Mg3Ge2O7 in Cmc21, at a temperature of 300 K by ML-r2SCAN meta-GGA → median relaxation time τ of the heat carriers 7.4 ps
Y2O2S in P-3m1, at 300 K by ML-r2SCAN meta-GGA → median relaxation time τ of the heat carriers 14.3 ps
GdKSe2 in R-3m, at a temperature of 300 K by ML-r²SCAN+rVV10 → median relaxation time τ of the heat carriers 10.7 ps
Na2Zn2SbAs2N in R-3m, at 300 K by ML-r²SCAN+rVV10 → median relaxation time τ of the heat carriers 6.4 ps
PdCa4O6 in R-3c, at a temperature of 300 K by ML-r2SCAN meta-GGA → median relaxation time τ of the heat carriers 3.49 ps
CdZnSi2P4 in I-4, at a temperature of 300 K by ML-r2SCAN meta-GGA → median relaxation time τ of the heat carriers 111 ps
Zn3BN3 in P63/m, at a temperature of 300 K by ML-r2SCAN meta-GGA → median relaxation time τ of the heat carriers 19.9 ps
La2SiO4Te in Pbcm, at a temperature of 300 K by ML-r2SCAN meta-GGA → median relaxation time τ of the heat carriers 6.9 ps
Sr6TeSe3S2 in C2/m, at a temperature of 300 K by ML-r²SCAN+rVV10 → median relaxation time τ of the heat carriers 15.9 ps
SnCd3Zn2Be2O8 in P1, at a temperature of 300 K by ML-r²SCAN+U → median relaxation time τ of the heat carriers 11.7 ps
HfMgLi2O4 in I-4m2, at a temperature of 300 K by ML-r2SCAN meta-GGA → median relaxation time τ of the heat carriers 8.7 ps
ordered Ga0.5Al0.5Sb in C2/c, at a temperature of 300 K by ML-r²SCAN+rVV10 → median relaxation time τ of the heat carriers 149 ps
Ta3NaS8 in Ibam, at a temperature of 300 K by ML-r2SCAN meta-GGA → median relaxation time τ of the heat carriers 7.6 ps
Ba3Se2O in Immm, at 300 K by ML-r²SCAN+rVV10 → median relaxation time τ of the heat carriers 7.1 ps
CsYHgTe3 in P1, at 300 K by ML-r²SCAN+rVV10 → median relaxation time τ of the heat carriers 11.0 ps
Zn2GeSnO6 in R3, at a temperature of 300 K by ML-r²SCAN+U → median relaxation time τ of the heat carriers 13.0 ps
SnCu2Cd2Mg2Te3Se4 in P1, at a temperature of 300 K by ML-r2SCAN meta-GGA → median relaxation time τ of the heat carriers 48 ps
NiY3O6 in R-3, at a temperature of 300 K by ML-r²SCAN+U → median relaxation time τ of the heat carriers 15.0 ps
MgSr5Te6 in C2/m, at a temperature of 300 K by ML-r²SCAN+rVV10 → median relaxation time τ of the heat carriers 12.5 ps
SiTeS in Pmm2, at a temperature of 300 K by ML-r²SCAN+rVV10 → median relaxation time τ of the heat carriers 9.1 ps
LiGdMgTeO6 in P21, at 300 K by ML-r2SCAN meta-GGA → median relaxation time τ of the heat carriers 15.9 ps
W2Ba3N6 in Imm2, at a temperature of 300 K by ML-r2SCAN meta-GGA → median relaxation time τ of the heat carriers 12.5 ps
Cu3BiCs2S4 in P213, at a temperature of 300 K by ML-r2SCAN meta-GGA → median relaxation time τ of the heat carriers 8.2 ps
In2Zn2TeS3 in C2, at a temperature of 300 K by ML-r2SCAN meta-GGA → median relaxation time τ of the heat carriers 49 ps
V4La3GdO16 in C222, at a temperature of 300 K by ML-r2SCAN meta-GGA → median relaxation time τ of the heat carriers 9.9 ps
PtSrSe3 in Cmcm, at a temperature of 300 K by ML-r2SCAN meta-GGA → median relaxation time τ of the heat carriers 12.8 ps
Mg4LiSi4As8F in P4nc, at a temperature of 300 K by ML-r2SCAN meta-GGA → median relaxation time τ of the heat carriers 26.9 ps
RhFe7O12 in C2/c, at a temperature of 300 K by ML-r2SCAN meta-GGA → median relaxation time τ of the heat carriers 21.1 ps
ZrSm2O5 in Pnma, at a temperature of 300 K by ML-r2SCAN meta-GGA → median relaxation time τ of the heat carriers 17.1 ps
Nd4As2O9 in Pbam, at a temperature of 300 K by ML-r2SCAN meta-GGA → median relaxation time τ of the heat carriers 9.4 ps
CuGaCs3O4 in F23, at a temperature of 300 K by ML-r2SCAN meta-GGA → median relaxation time τ of the heat carriers 6.0 ps
CrSnSiO6 in Cm, at 300 K by ML-r²SCAN+U → median relaxation time τ of the heat carriers 11.3 ps